Neural-network predictions for materials that may not exist (not simulated directly)

ML-r2SCAN+rVV10 run on AlKP₂Se₇ in C2, #5 finished: electron density of states mass = 1.23 m_e
ML-DFT (r2SCAN) run on PdMoZrHf in F4̄3m, #216 finished: states at Fermi level = 0.425 per eV per atom